Estimates, from a fitted model

# ML-estimated thermal conductivity λ [W/(m K)]; ML-estimated enthalpy of formation [eV/atom]; ML-estimated average volume per atom [Å^3]; ML-estimated polycrystalline bulk modulus [GPa]
cobalt iodide (CoI₃), 1.08 -0.26 33.9 14
Cd₀.₉₈Mn₀.₀₂GeAs₂, 4.51 -0.11 24.8 70
Sr₈.₀₀₇Ge₂.₀₄₃In₇.₉₄₉Se₁₆.₈O₇.₂, 1.01 -1.62 25.1 42
Sc0.94Fe0.06BO3 (R-3c), 15.6 -3.26 10.07 170
Ru-Pt compound RuPt₂ (Fddd), 79 0.02 14.54 290
GaGdBi, 7.6 -0.73 26.0 58
NbCu₃Se₀.₅S₃.₅, 2.84 -0.70 20.4 45
potassium scandium tungsten oxide (KScW₂O₈) (C2/c), 2.91 -2.66 13.01 100
CrSn0.1Si0.9Te3 (R-3), 1.13 -0.31 27.2 36
Dy₂Gd₂O₂₁Si₆Yb₂, 3.79 -3.53 12.82 150
Ge₀.₀₄Ca₀.₉₆O, 11.9 -3.24 13.85 110
erbium cadmium bromide (ErCdBr₅), 0.68 -1.69 31.8 19
GaPSe3S, 1.91 -0.46 25.0 28
KPb0.8Cd0.2, 0.57 -0.29 39.2 16
vanadium cadmium antimonide (VCdSb), 4.54 -0.13 21.2 68
magnesium iron iridium oxide (Mg₃Fe₂Ir₃O₁₂), 5.9 -1.77 10.64 170
niobium rhenium iron oxide (Nb₀.₈Re₀.₂FeO₄), 3.41 -2.26 11.35 180
As₇CeSi₃Zn₃, 3.63 -0.44 21.8 72
Tl₁.₉₆Ag₀.₀₄GeSe₃, 0.343 -0.37 28.9 20
niobium palladium sulfide (Nb₂PdS₆), 13.0 -0.90 18.96 51
Lu₄O₁₂Si₃, 6.0 -3.62 12.51 160
calcium gallium nitride (Ca₃GaN₃), 4.28 -0.94 16.21 90
lithium yttrium indium sulfide (LiY₁₀In₃S₂₀), 1.74 -1.97 23.2 72
H₆NO₄V, 1.63 -1.15 8.95 24